Compound  Symmetry  System  Functional  Remark  Ionization potential [eV]
HoCuS2(001) surface  Pnma, #62  from the bulk band edges  ML-HSE06  4f levels left out  6.18